| crystal | space group | method | result |
|---|---|---|---|
| CdBe4Te5 | P3m1, No. 156 | ML-r2SCAN and r2SCAN+rVV10 | electronic dielectric constant 7.04 |
| CsNbB2O6 | C2 | ML-HSE06 hybrid DFT | electronic dielectric constant 2.96 |
| Sc2HfO5 | Amm2 | ML-r2SCAN meta-GGA | electronic dielectric constant 3.95 |
| Li4HfTiO6 | C2, No. 5 | ML-r2SCAN meta-GGA | electronic dielectric constant 4.03 |
| Mg3Zn14Cd8Se16S9 | Imm2 | ML-r2SCAN and r2SCAN+rVV10 | electronic dielectric constant 5.85 |
| Mg4Si3As6Te | R3, No. 146 | ML-r2SCAN meta-GGA | r2SCAN high-frequency relative permittivity 8.2 |
| CsRb3Mg4Fe2Ta6O24 | R3m, No. 160 | ML-PBEsol+U | electronic dielectric constant 4.92 |
| Rb3Mg3In2GaSe9 | C2/m, No. 12 | ML-r2SCAN meta-GGA | r2SCAN high-frequency relative permittivity 4.94 |
| NaVO3 | R-3c | ML-r2SCANh | electronic dielectric constant 4.19 |
| Na2MnWO4 | Pc, No. 7 | ML-HSE06 hybrid DFT | electronic dielectric constant 4.08 |
| BaCa3Sb2O | I4mm, No. 107 | ML-r2SCAN and r2SCAN+rVV10 | electronic dielectric constant 7.67 |
| Tm2O3 | P-421c | ML-r2SCAN meta-GGA | r2SCAN high-frequency relative permittivity 4.03 |
| Sr3Be4Si4B4O21 | P21, No. 4 | ML-r2SCAN meta-GGA | electronic dielectric constant 2.85 |
| K8Pb3CdCl16 | C2/m, No. 12 | ML-r2SCAN meta-GGA | r2SCAN high-frequency relative permittivity 2.80 |
| ZnCrRhO4 | Imma, No. 74 | ML-PBEsol+U | electronic dielectric constant 6.54 |
| calcium dibromide | Pbca, No. 61 | ML-r2SCAN meta-GGA | r2SCAN high-frequency relative permittivity 3.23 |